Rough figures, taken from calculations and perturbed at random.

The (0/+) CTL above the VBM obtained with approximate PBE0 for the Zn–F complex (Zn<sub>In</sub>–F<sub>i</sub>) in c-indium oxide (remark: Zn_In–F_i(+1) can rearrange into a lower defect; Zn_In–F_i(0) can rearrange into a lower defect; the host may rearrange around Zn_In–F_i(0); Zn_In–F_i can rearrange into a lower defect) is about 0.72 eV.
The entry for InP(001) with a GdSi overlayer (remark: this method failed a lab check: a barrier's change between two contacts on one III–V crystal; this method failed a lab check: a barrier's change between two nitrides or other such compounds on Si or Ge; 4f levels left out) records the approximate r2SCAN with HSE06 band edges E<sub>c</sub> − E<sub>F</sub> at the interface as about 0.92 eV.
For reference, the approximate hybrid DFT (HSE06) metastable (4+/5+) CTL below the CBM for Li on Ga's site next to N on O's site in beta-Ga2O3 (C2/m) (remark: Li_Ga–N_O(+5) has rearranged away from the named sites; the host may rearrange around Li_Ga–N_O(+5); Li_Ga–N_O(+5) may not be converged) is 3.6 eV.
The table lists the approximate r2SCAN+rVV10 with HSE06 band edges valence band offset ΔE<sub>v</sub> (positive if lower in ZrO<sub>2</sub>) for 6H SiC(0001)B deposited on t-ZrO<sub>2</sub>(101) as 2.63 eV.
Approximate hybrid DFT (HSE06) | the C–F complex (C<sub>Si</sub>–F<sub>O</sub>) in α-quartz silica (P3<sub>2</sub>21, trigonal) | pairing energy (positive means attraction) for Fermi level in the middle of the gap | 2.0 eV
The value we adopt for the approximate r2SCAN (VASP, relaxed) segregation energy with respect to a bulk site of a substitutional indium impurity at the a-Ni<sub>0.50</sub>(Si,Ge)0.50-on-Si<sub>0.5</sub>Ge<sub>0.5</sub> contact (sample 1, atomic plane 2, Si site 2, first shell of 2 Ge and 2 Si) is -0.27 eV.
Next is Sr on La's site next to Zr on La's site in hexagonal La2O3 (P-3m1) (remark: the host may rearrange around Sr_La–Zr_La(-1)), where approximate PBE0 puts the (2−/−) CTL above the VBM at 6.34 eV.
For B in place of Ge or Si at the interface of Si0.75Ge0.25 on Si(001) (1.69×10¹⁴ per cm²) (remark: the alloy is an ordered stand-in), the dopant energy at the interface relative to that in bulk Si<sub>0.75</sub>Ge<sub>0.25</sub> at the approximate DFT (r2SCAN) level of theory is 0.0 eV.
Note that the approximate DFT (r2SCAN) dopant energy at the interface relative to that in bulk GaSb for C replacing Sb at the interface between InAs and the GaSb(001) substrate (1.33 x 10^14 cm^-2) is about -0.13 eV.
According to approximate DFT (r2SCAN), the energy of an interstitial in bulk GaAs relative to the main interface site for interstitial F at the Al<sub>0.5</sub>Ga<sub>0.5</sub>As/GaAs(001) interface (1.56 x 10^14 cm^-2) equals 0.89 eV.
As for C on O's site next to Mg on Hf's site in HfO2 (Pca21) (remark: C_O–Mg_Hf(-2) has rearranged away from the named sites; the host may rearrange around C_O–Mg_Hf(-2)), the (4−/2−) CTL below the CBM with approximate hybrid DFT (HSE06) comes out at about 2.21 eV.
The conduction band offset ΔE<sub>c</sub> (positive if lower in HfSSe) for monolayer GaS stacked on monolayer HfSSe, according to approximate r2SCAN+rVV10 with HSE06 band edges, is about 1.1 eV.
